- Sc3IrZn2 (space group Cmmm): ML-r²SCAN plasma energy 3.75 eV
- Ti6In2Si (titanium indium silicide) (space group P-62m, hexagonal): ML-r²SCAN plasma energy 1.98 eV
- intermetallic FePd3Al (space group Cmcm, orthorhombic): ML-r²SCAN plasma energy 5.11 eV
- EuMg2BiAs2 (europium magnesium bismuth arsenide) (space group P1, triclinic): ML-r2SCAN+rVV10 plasma energy 1.36 eV
- Sr3Sn2N2 (strontium tin nitride) (space group I4/mmm, tetragonal): ML-r²SCAN plasma energy 3.31 eV
- ReTi5O10 (rhenium titanium oxide) (space group P-1, triclinic): ML-r²SCAN plasma energy 1.05 eV
- intermetallic Mg5InAl2 (space group I4/mcm, tetragonal): ML-r²SCAN plasma energy 5.47 eV
- La2NbIr4Ge3 (space group P-4m2): ML-r²SCAN plasma energy 2.46 eV
- La2Pd3Al4As (lanthanum palladium aluminum arsenide) (space group P-4m2, tetragonal): ML-r²SCAN plasma energy 3.82 eV
- CaRh4Si3 (calcium rhodium silicide) (space group P4/mmm, tetragonal): ML-r²SCAN plasma energy 4.47 eV
- La3Ni2S6 (lanthanum nickel sulfide) (space group I4/mmm, tetragonal): ML-r²SCAN plasma energy 2.39 eV
- NbGaSb (niobium gallium antimonide) (space group F-43m, cubic): ML-r²SCAN plasma energy 3.87 eV
- intermetallic Ni3Ga2Al2 (space group R-3m, rhombohedral): ML-r²SCAN plasma energy 5.64 eV
- intermetallic ZrRh2Sn5 (space group I4/mmm, tetragonal): ML-r²SCAN plasma energy 3.57 eV
- intermetallic Ca2ZrAl8 (space group Immm, orthorhombic): ML-r²SCAN plasma energy 3.71 eV
- intermetallic VRh2Cu6 (space group P4_2/mnm, tetragonal): ML-r²SCAN plasma energy 3.36 eV
- intermetallic Pt3Ag2Au4 (space group C2/m, monoclinic): ML-r²SCAN plasma energy 5.52 eV
- intermetallic BaCaRhGa (space group R3m, rhombohedral): ML-r²SCAN plasma energy 3.01 eV
- intermetallic CeAl2Ga4Ir6 (space group Imma, orthorhombic): ML-r²SCAN plasma energy 3.32 eV
- intermetallic NdAg2Zn3 (space group P6/mmm, hexagonal): ML-r²SCAN plasma energy 5.24 eV
- intermetallic Pd3Cd2 (space group P4/m, tetragonal): ML-r²SCAN intraband plasma energy at the r2SCAN level 5.22 eV
- intermetallic Ba2Pt5In3 (space group P-4m2, tetragonal): ML-r²SCAN plasma energy 3.65 eV
- Y3CoRuCu4Si6 (space group F222, orthorhombic): ML-r²SCAN plasma energy 3.03 eV
- intermetallic LaIrSn2 (space group Cmcm, orthorhombic): ML-r²SCAN plasma energy 3.84 eV
- ReSiSn4Au6 (space group P4/nmm): ML-r²SCAN plasma energy 4.97 eV
- AgNpZrS4 (space group Imma): ML-r²SCAN plasma energy 0.58 eV
- Zn3O4 (zinc oxide) (space group R-3m, rhombohedral): ML-r²SCAN plasma energy 2.82 eV
- Sc2LaSnN (scandium lanthanum tin nitride) (space group P4/mmm, tetragonal): ML-r²SCAN plasma energy 3.79 eV
- ordered BaZnGe0.5Si0.5 (space group P-6m2, hexagonal): ML-r²SCAN plasma energy 1.77 eV
- Y3TiNbSn3Te13 (space group R3m, rhombohedral): ML-r²SCAN intraband plasma energy at the r2SCAN level 1.22 eV
- Th3Al8V8Cr4Si16 (space group Pmmn, orthorhombic): ML-r²SCAN plasma energy 1.59 eV